# Surrogate-model predictions for known or invented materials (not simulated directly)

Crystal  Space group  Case  Theory  Valence band maximum below the vacuum level [eV]
CdGaSbS  Pmn21  (100) slab  ML-r²SCAN  5.20
K2Mn3Br8  C2/m  (001) surface  ML-r2SCAN+U  5.85
Ag2BeSiS4  Pc  (010) slab  ML-r²SCAN  6.21
LiCaLuMgS4  P2/m  (100) slab  ML-r2SCAN+rVV10  5.59
BeZrCl6  Cm  (010) surface  ML-r²SCAN  8.24
CsBiTe2  P21/c  (111) surface  ML-r2SCAN+rVV10  4.42
NaTl2US4  P2/m  (110) slab  ML-r2SCAN+rVV10  4.79
C10H22N4O8  P1  (010) slab  ML-r2SCAN+rVV10  5.78
HfTiO2S2  Pmma  (001) surface  ML-r²SCAN  6.80
MnSn2O4  Fd-3m  (100) slab  ML-r2SCAN+U  4.82
SrSb2O4  P42/mbc  (001) slab  ML-r²SCAN  5.37
GaRhSe3  Pnma  (101) slab  ML-r2SCAN+rVV10  5.41
CaB2H8  Pmna  (010) slab  ML-r2SCAN+rVV10  7.83
BaSi3O4  P-62c  (0001) slab  ML-r²SCAN  3.19
LaAcO2Se  I4mm  (110) slab  ML-r2SCAN+rVV10  4.25
Rb3MgBe4Sn2P7  C2/m  (001) slab  ML-r²SCAN  1.38